Output of a DFT surrogate for materials that may not exist.

amorphous Ge28Sb9Te40S23 | ML-r²SCAN+D3 (remark: a learned potential made the glass) | estimated band gap excluding tail states 1.2 eV
Te₀.₅₄Ge₀.₂₆As₀.₁₅Sb₀.₀₅ glass | ML-HSE06 hybrid DFT (remark: a learned potential made the glass) | estimated band gap excluding tail states 1.3 eV
Te₀.₆₇Se₀.₂As₀.₁₃ glass | ML-HSE06 hybrid DFT (remark: a learned potential made the glass) | estimated band gap excluding tail states 1.3 eV
amorphous La57Si39Al4 oxide | ML-HSE06 hybrid DFT (remark: a learned potential made the glass) | estimated band gap Eg including band-tail states 5.6 eV
amorphous Si73Al22Ti5 oxynitride with 10% N | ML-r2SCAN meta-GGA (remark: a learned potential made the glass) | estimated band gap Eg including band-tail states 2.8 eV
As₀.₅₄Sb₀.₃₅Se₀.₁₁ glass | ML-r²SCAN+D3 (remark: a learned potential made the glass) | estimated band gap excluding tail states 1.1 eV
Se₀.₇₆Te₀.₁₄Si₀.₁ glass | ML-r²SCAN+D3 (remark: a learned potential made the glass) | estimated band gap excluding tail states 1.5 eV
Ge₀.₈₅As₀.₀₈Sb₀.₀₇ glass | ML-HSE06 hybrid DFT (remark: a learned potential made the glass) | estimated band gap excluding tail states 1.5 eV
amorphous Si58Y31Mg11 oxide | ML-r2SCAN meta-GGA (remark: a learned potential made the glass) | estimated band gap Eg including band-tail states 4.6 eV
amorphous Si81Sc19 oxynitride with 14% N | ML-r2SCAN meta-GGA (remark: a learned potential made the glass) | estimated band gap Eg including band-tail states 3.6 eV
Se₀.₆₃Sb₀.₁₉Te₀.₁₈ glass | ML-r²SCAN+D3 (remark: a learned potential made the glass) | estimated band gap excluding tail states 1.0 eV
Se₀.₈₇Sb₀.₀₆Ge₀.₀₅Ga₀.₀₂ glass | ML-HSE06 hybrid DFT (remark: a learned potential made the glass) | estimated band gap excluding tail states 2.0 eV
strontium silicon yttrium oxynitride glass (Sr₀.₅₃Si₀.₃₂Y₀.₁₅O₁.₁₂₁N₀.₁₈₃) | ML-HSE06 hybrid DFT (remark: a learned potential made the glass) | estimated band gap Eg including band-tail states 3.8 eV
Ge₀.₄₂Mg₀.₃₄Ti₀.₁₄Ta₀.₁O₁.₇₁ glass | ML-r2SCAN meta-GGA (remark: a learned potential made the glass) | estimated band gap Eg including band-tail states 3.5 eV
Ti₀.₅₇Si₀.₄₃Ox glass | ML-r2SCAN meta-GGA (remark: a learned potential made the glass) | estimated band gap Eg including band-tail states 3.1 eV
Te₀.₈₁Se₀.₁₉ glass | ML-r²SCAN+D3 (remark: a learned potential made the glass) | estimated band gap excluding tail states 0.9 eV
Te₀.₆₃As₀.₃₇ glass | ML-HSE06 hybrid DFT (remark: a learned potential made the glass) | estimated band gap excluding tail states 1.3 eV
Te₀.₃₃Se₀.₃₁As₀.₁₉Ge₀.₁₇ glass | ML-r²SCAN+D3 (remark: a learned potential made the glass) | estimated band gap excluding tail states 1.3 eV
amorphous Ga45Mg31La24 oxynitride with 34% N | ML-r2SCAN meta-GGA (remark: a learned potential made the glass) | estimated band gap Eg including band-tail states 2.5 eV
amorphous Sb25Ga14Se61 | ML-HSE06 hybrid DFT (remark: a learned potential made the glass) | estimated band gap excluding tail states 2.0 eV
Al₀.₅Si₀.₃₅Sc₀.₁₅O₁.₆₈ glass | ML-HSE06 hybrid DFT (remark: a learned potential made the glass) | estimated band gap Eg including band-tail states 5.6 eV
yttrium silicon lanthanum oxynitride glass (Y₀.₄₂Si₀.₃La₀.₂₈O₁.₂₄₁N₀.₂₇₂) | ML-HSE06 hybrid DFT (remark: a learned potential made the glass) | estimated band gap Eg including band-tail states 4.2 eV
Se₀.₅₂Ge₀.₂₇Sb₀.₂₁ glass | ML-HSE06 hybrid DFT (remark: a learned potential made the glass) | estimated band gap excluding tail states 1.7 eV
Se₀.₈₂Si₀.₀₉Sb₀.₀₉ glass | ML-HSE06 hybrid DFT (remark: a learned potential made the glass) | estimated band gap excluding tail states 2.0 eV